{"formula": "MgMn3O7", "sg": "R-3", "xc": "ML-r2SCAN", "magnetisation [T]": 0.830}
{"formula": "Ca3Ga8Zn3", "sg": "Immm", "xc": "ML-r2SCAN", "least unscreened plasma energy over polarisations [eV]": 3.85}
{"formula": "Cu2SiSrTe4", "sg": "I-42m", "xc": "ML-r2SCAN+rVV10 and r2SCAN", "size of hydrostatic d [pC/N]": 0.00}
{"formula": "Rb3Tl2InO6", "sg": "C2/m", "xc": "ML-HSE06", "predicted least direct gap [eV]": 2.43}
{"formula": "Be2Cd6CrTaTe12", "sg": "P-1", "case": "at a temperature of 300 K", "xc": "ML-r2SCAN+rVV10", "median speed (heat carriers) [km/s]": 1.50}
{"formula": "CsK5Li3Y3SiF22", "sg": "Fdd2", "xc": "ML-r2SCAN", "ionic permittivity": 5.4}
{"formula": "Ge2Na2O5", "sg": "P21/c", "xc": "ML-r2SCAN", "Young's modulus [GPa]": 73}
{"formula": "Ho5Cu2W3O21", "sg": "P1", "xc": "ML-r2SCAN", "remark": "4f levels left out", "predicted least direct gap slope with log volume [eV]": 0.69}
{"formula": "CaCuSn", "sg": "F-43m", "xc": "ML-r2SCAN", "elastic constant (C11) [GPa]": 91}
{"formula": "AgNiPdO4", "sg": "Imma", "xc": "ML-r2SCAN+U", "elastic constant (C44) [GPa]": 41.2}
{"formula": "TaRu(110) on top of SnSe2(0001)", "xc": "ML-r2SCAN+rVV10", "shortest distance across [Å]": 2.45}
{"formula": "monoclinic C6CoK3N6", "xc": "ML-r2SCAN shifted to the HSE06 gap", "birefringence at 589 nm": 0.0088}